MgSi7P2 in I-4m2
functional: ML-r2SCAN
electronic part of the relative permittivity at the r²SCAN level: 11.0

F<sub>5</sub>MnMo in P1
functional: ML-HSE06
high-frequency relative permittivity: 2.36

BaMgO<sub>2</sub> in Pna2<sub>1</sub>
functional: ML-HSE06
high-frequency relative permittivity: 3.23

InMgPTe in Pmn2<sub>1</sub>
functional: ML-r2SCAN
high-frequency relative permittivity: 7.16

BaMo<sub>2</sub>O<sub>14</sub>P<sub>3</sub> in Cc
functional: ML-HSE06
high-frequency relative permittivity: 3.31

F<sub>5</sub>FrSe in Cc
functional: ML-HSE06
high-frequency relative permittivity: 2.18

La<sub>2</sub>O<sub>5</sub>Pt<sub>2</sub> in P4<sub>2</sub>/m
functional: ML-HSE06
high-frequency relative permittivity: 5.73

GeLiO<sub>4</sub>Sb in Pnma
functional: ML-r2SCAN
high-frequency relative permittivity: 3.82